Surrogate-model predictions

hexagonal La2O3, Li substituting for La paired with an O_i interstitial by ML-predicted HSE06 -> binding energy (positive if they attract) (Li_La(0) + O_i(+2) → Li_La–O_i(+2)) 1.16 eV
wurtzite GaN, 1NN complex of C on the Ga sublattice with the Li interstitial by ML-predicted HSE06 -> binding energy associated with C_Ga(+1) + Li_i(+1) + 2 e⁻ → C_Ga–Li_i(0) 0.95 eV
CuAu-I ordered InGaAs2, Sb occupying one In site as a nearest neighbour of a vacancy on the Ga sublattice, an ordered alloy by ML-predicted HSE06 -> binding energy of the pair in charge state 0 1.19 eV
α-Al2O3, La occupying one Al site in the first coordination shell of substitutional K on the Al site by surrogate HSE06 -> energy lowering upon pairing, K_Al(0) + La_Al(+1) → K_Al–La_Al(+1) 1.16 eV
diamond cubic Si in Fd-3m, interstitial Mn atom and a single Si vacancy on neighbouring sites by ML-predicted HSE06 -> binding energy (Fermi level at mid-gap) 2.72 eV
α-quartz SiO2, Si substituting for O as a nearest neighbour of P occupying one O site by ML-HSE06 -> energy gain upon P_O(-1) + Si_O(-2) → P_O–Si_O(-3) -0.12 eV
monoclinic HfO2 in P21/c, O_i defect and Be occupying one Hf site on neighbouring sites by ML-predicted HSE06 -> binding energy of the +1 complex 2.04 eV
bixbyite In2O3 in Ia-3, B_In substitution paired with Sn replacing an In atom by ML-predicted HSE06 -> binding energy (positive if they attract) (between neutral defects) 0.07 eV
HfZrO4 in Pc, complex of La occupying one Hf site and one F atom in an interstitial position at nearest-neighbour separation, an ordered alloy by ML-estimated HSE06 -> binding energy (positive if they attract) (between neutral defects) 1.5 eV
4H-SiC in P63mc, substitutional Al on the Si site immediately neighbouring a single Cl atom replacing C by ML-predicted HSE06 -> binding energy (positive if they attract) (between neutral defects) 3.68 eV
diamond (C), Sn on C's site next to interstitial Cu by ML-estimated HSE06 -> energy gain upon Sn_C(0) + Cu_i(-1) → Sn_C–Cu_i(-1) 0.58 eV
rutile GeO2, Mg at a site normally held by Ge and Al occupying one Ge site on neighbouring sites by ML-predicted HSE06 -> binding energy of the pair in charge state -2 -0.13 eV
zinc-blende GaAs in F-43m, single As vacancy adjacent to Se on the As sublattice by ML-HSE06 -> binding energy at E_F = the valence band's top -0.18 eV
SiGe, ordered as zinc blende (the real alloy is random), B_Si-S_Ge pair by ML-predicted HSE06 -> Fermi-level-dependent binding energy at the valence band's top 0.82 eV
sinoite (Si2N2O), C on O's site next to La on Si's site by ML-predicted HSE06 -> stabilization energy of the pair in C_O(+1) + La_Si(+1) + h⁺ → C_O–La_Si(+3) 2.87 eV
β-Si3N4, C at an interstitial site in the first coordination shell of the Sn_Si substitutional defect by surrogate HSE06 -> binding energy for Sn_Si(0) + C_i(+2) → Sn_Si–C_i(+2) 0.37 eV
monoclinic ZrO2 in P21/c, La occupying one Zr site with a single Ni interstitial as its nearest neighbour by ML-HSE06 -> binding energy (attraction positive) for La_Zr(-1) + Ni_i(+2) → La_Zr–Ni_i(+1) 0.68 eV
InGaZnO4 in P2/m, Sb at a site normally held by Zn as a nearest neighbour of As at a site normally held by O, an ordered alloy by surrogate HSE06 -> reaction energy gain for As_O(+2) + Sb_Zn(+3) → As_O–Sb_Zn(+5) -1.24 eV
monoclinic Ga2O3, substitutional Mo on the Ga sublattice paired with Sr on the Ga site by surrogate HSE06 -> complex binding energy for total charge +2 1.25 eV
wurtzite AlN, Si on the N sublattice immediately neighbouring the Si-on-N substitution by ML-estimated HSE06 -> neutral complex dissociation energy 2.01 eV
hafnon, HfSiO4, B_Hf substitutional defect paired with a single Ag atom replacing Hf at nearest-neighbour distance by ML-HSE06 -> pair binding energy (Ag_Hf(-2) + B_Hf(-1) → Ag_Hf–B_Hf(-3)) 0.29 eV
anatase TiO2 in I41/amd, nearest-neighbour configuration of K substituting for Ti and substitutional Nb on the Ti site by surrogate HSE06 -> binding energy evaluated at the host's own trapped hole's level 0.02 eV
bulk 2H-MoS2, I_S-W_Mo pair by ML-HSE06 -> neutral complex dissociation energy -0.04 eV
zinc-blende AlAs, substitutional Ag on the Al sublattice paired with Sb in place of one Al atom by estimated HSE06 -> binding energy, neutral complex from neutral partners 2.03 eV